Machine-learning estimates, not calculations

Within ML-HSE06, F at a site normally held by Se and an extra H atom between lattice sites side by side in bulk 2H-WSe2 is found to have a binding energy associated with F_Se(0) + H_i(+1) → F_Se–H_i(+1) of 0.36 eV.

Within ML-estimated HSE06, the first-neighbour pair formed by a single C atom replacing B and Nb at a site normally held by B in BN (space group F-43m) is found to have a pair binding energy (C_B(+1) + Nb_B(0) → C_B–Nb_B(+1)) of 0.61 eV.

The Cl_i-O_i pair in rhombohedral LaAlO3 was studied in surrogate HSE06, where its fixed-charge binding energy for Cl_i(0) + O_i(-2) → Cl_i–O_i(-2) equals 0.65 eV.

Within ML-predicted HSE06, Na substituting for Ga paired with Zn substituting for Ga in wurtzite GaN is found to have a binding energy at E_F = mid-gap of -0.61 eV.

A F atom at an interstitial site beside substitutional N on the Te sublattice in zinc-blende CdTe was studied in estimated HSE06, where its charge-neutral pair binding energy equals 1.12 eV.

The complex formed by a vanadium interstitial defect and a F interstitial defect in 4H-carborundum (space group No. 186) was studied in ML-predicted DFT-HSE06, where its pairing energy (> 0 is attractive) for (F(i)-vanadium(i))× from F(i)′ + vanadium(i)• equals 1.2 eV.

A Cd_Zn substitution next to Mg substituting for Zn in wurtzite ZnO (space group P63mc) was studied in ML-predicted HSE06, where its binding energy (positive if they attract) (Cd_Zn(+1) + Mg_Zn(0) → Cd_Zn–Mg_Zn(+1)) equals 0.03 eV.

A complex of an interstitial vanadium atom and substitutional Be on the Ga site in zinc-blende GaP (space group F-43m) was studied in ML-estimated DFT-HSE06, where its complex binding energy for Be_Ga⁻ + vanadium_i⁰ → (Be_Ga-vanadium_i)⁻ (positive = bound) equals 0.3 eV.